Estimates for ideal, clean interfaces

ML-estimated r²SCAN+rVV10 run on Nb3Te(111) on InSbS3(001) (remark: this method failed a lab check: work of separation) finished: work of separation = 2.66 J/m2
ML-estimated r²SCAN+rVV10 run on Tl(0001) coating on LaInO3(001) (orthorhombic perovskite structure) (remark: this method failed a lab check: a work of adhesion's change between two substrates) finished: work of separation = 0.7 J/m2
ML-estimated r²SCAN+rVV10 run on R-3 Mo3Te4(10-11) on Pbcn W2C(111) finished: work of separation = 2.23 J/m2
ML-estimated r²SCAN+rVV10 run on CrB(010) on PaN(111) finished: work of separation = 4.79 J/m2
ML-estimated r²SCAN+rVV10 run on PrHg(110) on CaTi2O4(001) finished: work of separation = 1.65 J/m2
ML-estimated r²SCAN+rVV10 run on Al(001) coating on TiAl-terminated Ti3AlN(111) (antiperovskite structure) (remark: this method has passed no lab check, and failed one on pairs that react) finished: work of separation = 3.24 J/m2
ML-estimated r²SCAN+rVV10 run on NdMg2(110) on B6As(10-11) (remark: this method failed a lab check: work of separation) finished: work of separation = 2.99 J/m2
ML-estimated r²SCAN+rVV10 run on WN(0001) on hexagonal MoTe2(0001) (remark: this method failed a lab check: work of separation) finished: work of separation = 1.72 J/m2
ML-estimated r²SCAN+rVV10 run on TaB(010) on PbTe(100) (remark: this method failed a lab check: work of separation) finished: work of separation = 2.45 J/m2
ML-estimated r²SCAN+rVV10 run on LaPd3(110) on V2AlC(10-10) finished: work of separation = 2.86 J/m2
ML-estimated r²SCAN+rVV10 run on V3Sn(100) on ferroelectric orthorhombic HfO2(110) (remark: this method failed a lab check: work of separation) finished: work of separation = 2.63 J/m2
ML-estimated r²SCAN+rVV10 run on P63/mcm Sc5Ge3(10-10) on Pnma LaInO3(100) (remark: this method failed a lab check: work of separation) finished: work of separation = 3.31 J/m2
ML-estimated r²SCAN+rVV10 run on Ta2Si(101) on NiSb2(110) finished: work of separation = 3.15 J/m2
ML-estimated r²SCAN+rVV10 run on ThN(111) on PtSe2(0001) finished: work of separation = 3.01 J/m2
ML-estimated r²SCAN+rVV10 run on Ni(111) coating on Mo2N(101) (anti-anatase structure) (remark: this method has passed no lab check, and failed one on pairs that react) finished: work of separation = 3.68 J/m2
ML-estimated r²SCAN+rVV10 run on FeCo(110) on LaCuO3(01-12) finished: work of separation = 4.18 J/m2
ML-estimated r²SCAN+rVV10 run on I4/mmm WSi2(101) on R-3m As(0001) finished: work of separation = 1.06 J/m2
ML-estimated r²SCAN+rVV10 run on P4/nmm NdOCl(001) on Amm2 KNbO3(010) finished: work of separation = 0.94 J/m2
ML-estimated r²SCAN+rVV10 run on Im-3m Li(110) on Fm-3m BaF2(110) (remark: this method failed a lab check: work of separation) finished: work of separation = 0.66 J/m2
ML-estimated r²SCAN+rVV10 run on LaZn5(0001) on YGa2(0001) finished: work of separation = 2.57 J/m2
ML-estimated r²SCAN+rVV10 run on CuSe2(101) on GaSb(110) (remark: this method failed a lab check: work of separation) finished: work of separation = 0.7 J/m2
ML-estimated r²SCAN+rVV10 run on Hf2N2S(01-11) on KInTe2(110) finished: work of separation = 0.36 J/m2
ML-estimated r²SCAN+rVV10 run on NbAs(103) on As(0001) finished: work of separation = 0.68 J/m2
ML-estimated r²SCAN+rVV10 run on Fm-3m TiC(100) on Fd-3m ZnRh2O4(100) (remark: this method failed a lab check: work of separation) finished: work of separation = 2.47 J/m2